Estimated by a model fitted to DFT

tetragonal CuAl2(110) deposited on hexagonal Ta3AlC2(0001) | estimated r2SCAN+rVV10 | work of separation 3.99 J/m²
cubic HfRu(110) deposited on cubic Li3Sb(100) | estimated r2SCAN+rVV10 (remark: this method failed a lab check: work of separation) | work of separation 1.87 J/m²
cubic Sr3SnO(100) deposited on orthorhombic BaPd(010) | estimated r2SCAN+rVV10 | work of separation 0.86 J/m²
Sc(0001)–Mo2B(101) interface | estimated r2SCAN+rVV10 (remark: this method has passed no lab check, and failed one on pairs that react) | work of separation 4.15 J/m²
hexagonal V2AlC(0001) deposited on monoclinic Pt3Si(10-1) | estimated r2SCAN+rVV10 | work of separation 4.71 J/m²
Ir(001) on LaScO3(100) (orthorhombic perovskite structure) | estimated r2SCAN+rVV10 (remark: this method failed a lab check: a work of adhesion's change between two substrates) | work of separation 2.09 J/m²
tetragonal TiAl(101) deposited on cubic YZn(110) | estimated r2SCAN+rVV10 | work of separation 2.8 J/m²
monoclinic BiO2(111) deposited on orthorhombic K2Se3(110) | estimated r2SCAN+rVV10 | work of separation 0.7 J/m²
orthorhombic TiB(101) deposited on hexagonal TiSe(10-10) | estimated r2SCAN+rVV10 | work of separation 2.62 J/m²
orthorhombic Zr3AlN(010) deposited on cubic LaNi2(111) | estimated r2SCAN+rVV10 | work of separation 3 J/m²
Sc(0001)–Ca-terminated CaSnO3(010) interface | estimated r2SCAN+rVV10 (remark: this method failed a lab check: a work of adhesion's change between two substrates) | work of separation 1.9 J/m²
4H SiC(0001)B deposited on trigonal CaO2H2(0001) | estimated r2SCAN+rVV10 | work of separation 3.98 J/m²
rhombohedral Ni3S2(10-11) deposited on monoclinic HfTe3(001) | estimated r2SCAN+rVV10 | work of separation 0.74 J/m²
Pm-3m BaNbO3(100) on Pnnm PtGe2(110) | estimated r2SCAN+rVV10 | work of separation 1.28 J/m²
P4/mmm CoPt(001) on Pnma SrRuO3(100) | estimated r2SCAN+rVV10 | work of separation 2.56 J/m²
Fd-3m YRh2(111) on P-3m1 ZrTe2(0001) | estimated r2SCAN+rVV10 | work of separation 1.75 J/m²